# Properties predicted by machine learning for known or invented materials

Q: What does ML-r²SCAN shifted to the HSE06 gap give for FrTaIn2O6 [Pmn21]?
A: The index of refraction at 589 nm is 2.04.

Q: What does ML-r²SCAN shifted to the HSE06 gap give for C1 N1 O1 Rb1 [R3m]?
A: The index of refraction at 589 nm is 1.56.

Task: estimate the ML-r²SCAN shifted to the HSE06 gap result for Ba2 Co1 N2 [I4/mmm].
Answer: index of refraction at 589 nm 2.92

Task: estimate the ML-r²SCAN shifted to the HSE06 gap result for Li8 O11 Ti4 [P1].
Answer: index of refraction at 589 nm 2.27

Task: estimate the ML-r²SCAN+U shifted to the HSE06 gap result for Tl2CrCl3F [Cmmm].
Answer: index of refraction at 589 nm 2.11

Q: What does ML-r²SCAN+U shifted to the HSE06 gap give for Co3 Fe4 O12 Si1 [Im-3]?
A: The index of refraction at 589 nm is 2.61.

Q: What does ML-r²SCAN+rVV10 shifted to the HSE06 gap give for Al1 K1 P2 S7 [C2]?
A: The index of refraction at 589 nm is 2.29.

Q: What does ML-r²SCAN shifted to the HSE06 gap give for Sr6PaBi13O28 [Fm-3m]?
A: The index of refraction at 589 nm is 2.28.

Task: estimate the ML-r²SCAN+U shifted to the HSE06 gap result for Co2 O20 Sc11 [P1].
Answer: index of refraction at 589 nm 2.26

Q: What does ML-r²SCAN shifted to the HSE06 gap give for Cu1 Eu2 O12 Si4 [P-1]?
A: The index of refraction at 589 nm is 1.71.

Task: estimate the ML-r²SCAN+U shifted to the HSE06 gap result for Ce1 F1 O1 [P4/nmm].
Answer: index of refraction at 589 nm 1.84

Task: estimate the ML-r²SCAN shifted to the HSE06 gap result for Li2CoFeO4 [R-3m].
Answer: index of refraction at 589 nm 2.29

Task: estimate the ML-r²SCAN shifted to the HSE06 gap result for As1 Na3 O2 S2 [P6_3/mmc].
Answer: index of refraction at 589 nm 1.88

Q: What does ML-r²SCAN shifted to the HSE06 gap give for Na5 S4 Tl1 [P2_1/m]?
A: The index of refraction at 589 nm is 2.26.

Q: What does ML-r²SCAN shifted to the HSE06 gap give for Ag1 S3 Sn1 Tl1 [Cmcm]?
A: The index of refraction at 589 nm is 3.46.

Task: estimate the ML-r²SCAN shifted to the HSE06 gap result for Cr2 Cu1 Ge1 S7 Y1 [P2_1/c].
Answer: index of refraction at 589 nm 3.43

Q: What does ML-r²SCAN+U shifted to the HSE06 gap give for Cr4 O12 Ti5 [C2/c]?
A: The index of refraction at 589 nm is 2.77.

Q: What does ML-r²SCAN+U shifted to the HSE06 gap give for Ga2 O14 P4 Zn1 [C2/c]?
A: The index of refraction at 589 nm is 1.66.

Q: What does ML-r²SCAN shifted to the HSE06 gap give for Sr2BiGa3O8 [R3m]?
A: The index of refraction at 589 nm is 1.93.

Task: estimate the ML-r²SCAN+U+rVV10 shifted to the HSE06 gap result for Ca1 F12 Sb2 [P-1].
Answer: index of refraction at 589 nm 1.46

Q: What does ML-r²SCAN shifted to the HSE06 gap with spin–orbit coupling give for Br3 Tl1 Yb1 [Pm-3m]?
A: The index of refraction at 589 nm is 2.10.

Q: What does ML-r²SCAN+rVV10 shifted to the HSE06 gap give for Al2 Eu1 Te4 [P4/nbm]?
A: The index of refraction at 589 nm is 2.79.

Task: estimate the ML-r²SCAN+rVV10 shifted to the HSE06 gap result for Cl6 Li1 Pa1 Rb2 [Fm-3m].
Answer: index of refraction at 589 nm 1.63

Q: What does ML-r²SCAN shifted to the HSE06 gap give for Tl2Pd2O7 [Fd-3m]?
A: The index of refraction at 589 nm is 3.29.

Task: estimate the ML-r²SCAN+rVV10 shifted to the HSE06 gap result for C9H14P4O [P-1].
Answer: index of refraction at 589 nm 1.84

Q: What does ML-r²SCAN+U+rVV10 shifted to the HSE06 gap give for Br4 Fe1 Rb1 Tl1 [P-1]?
A: The index of refraction at 589 nm is 1.93.

Task: estimate the ML-r²SCAN shifted to the HSE06 gap result for Ba1 Ca1 Ga4 O8 [P-31m].
Answer: index of refraction at 589 nm 1.81

Task: estimate the ML-r²SCAN shifted to the HSE06 gap result for Ba4MgSnAs8 [P21/c].
Answer: index of refraction at 589 nm 3.68

Task: estimate the ML-r²SCAN shifted to the HSE06 gap result for F6 Fr2 K1 Na1 [Fm-3m].
Answer: index of refraction at 589 nm 1.62

Task: estimate the ML-r²SCAN+U+rVV10 shifted to the HSE06 gap result for CrSnO2Br [P21].
Answer: index of refraction at 589 nm 2.46

Task: estimate the ML-r²SCAN+rVV10 shifted to the HSE06 gap result for S14H18Br2N2In [P-1].
Answer: index of refraction at 589 nm 2.02

Q: What does ML-r²SCAN+U shifted to the HSE06 gap give for CuAlGaO4 [Imma]?
A: The index of refraction at 589 nm is 1.97.